Neural-network predictions (not first-principles results).

[ML-r2SCAN+rVV10] BL Na2Sn(OH)6 (remark: this method failed a lab check): work of separation = 0.434 J/m²
[ML-r2SCAN+rVV10] BL NbOBr2 (remark: this method failed a lab check): work of separation = 0.226 J/m²
[ML-r2SCAN+rVV10] BL HgCl2 (remark: this method failed a lab check): work of separation = 0.275 J/m²
[ML-r2SCAN+rVV10] BL TaMnTe5 (remark: this method failed a lab check): work of separation = 0.363 J/m²
[ML-r2SCAN+rVV10] BL OsCdTeO6 (remark: this method failed a lab check): work of separation = 0.502 J/m²
[ML-r2SCAN+rVV10] BL La2PBr2 (remark: this method failed a lab check): work of separation = 0.203 J/m²
[ML-r2SCAN+rVV10] BL VTe2Se (remark: this method failed a lab check): work of separation = 0.379 J/m²
[ML-r2SCAN+rVV10] BL CaPS3 (remark: this method failed a lab check): work of separation = 0.203 J/m²
[ML-r2SCAN+rVV10] BL IrI3 (remark: this method failed a lab check): work of separation = 0.251 J/m²
[ML-r2SCAN+rVV10] bilayer LiTa2S4 (remark: this method failed a lab check): work of separation = 0.395 J/m²
[ML-r2SCAN+rVV10] BL NbPtSe4 (remark: this method failed a lab check): work of separation = 0.360 J/m²
[ML-r2SCAN+rVV10] BL SnNbS4 (remark: this method failed a lab check): work of separation = 0.310 J/m²
[ML-r2SCAN+rVV10] BL ThTe2I2 (remark: this method failed a lab check): work of separation = 0.214 J/m²
[ML-r2SCAN+rVV10] bilayer Nb2O5 (remark: this method failed a lab check): work of separation = 0.435 J/m²
[ML-r2SCAN+rVV10] BL TiTeSe (remark: this method failed a lab check): work of separation = 0.331 J/m²
[ML-r2SCAN+rVV10] BL TcO3H (remark: this method failed a lab check): work of separation = 0.525 J/m²
[ML-r2SCAN+rVV10] BL CoPdSe4 (remark: this method failed a lab check): work of separation = 0.651 J/m²
[ML-r2SCAN+rVV10] Ta bilayer (remark: this method failed a lab check): work of separation = 0.399 J/m²
[ML-r2SCAN+rVV10] BL CuC2NF2Br (remark: this method failed a lab check): work of separation = 0.203 J/m²
[ML-r2SCAN+rVV10] BL IrTe (remark: this method failed a lab check): work of separation = 0.595 J/m²
[ML-r2SCAN+rVV10] BL Sb2SO2 (remark: this method failed a lab check): work of separation = 0.392 J/m²
[ML-r2SCAN+rVV10] BL NbPdTe2 (remark: this method failed a lab check): work of separation = 0.403 J/m²
[ML-r2SCAN+rVV10] BL SnTe2 (remark: this method failed a lab check): work of separation = 0.323 J/m²
[ML-r2SCAN+rVV10] BL Ba2SbSe2 (remark: this method failed a lab check): work of separation = 0.301 J/m²
[ML-r2SCAN+rVV10] BL Bi4O3Se3 (remark: this method failed a lab check): work of separation = 0.353 J/m²
[ML-r2SCAN+rVV10] BL P2SeTe2 (remark: this method failed a lab check): work of separation = 0.329 J/m²
[ML-r2SCAN+rVV10] BL Nb2AgF12 (remark: this method failed a lab check): work of separation = 0.255 J/m²
[ML-r2SCAN+rVV10] bilayer GeSbO3F (remark: this method failed a lab check): work of separation = 0.398 J/m²
[ML-r2SCAN+rVV10] BL Bi2S2Se (remark: this method failed a lab check): work of separation = 0.280 J/m²
[ML-r2SCAN+rVV10] BL MnSe2 (remark: this method failed a lab check): work of separation = 0.316 J/m²
[ML-r2SCAN+rVV10] BL AgTe (remark: this method failed a lab check): work of separation = 0.366 J/m²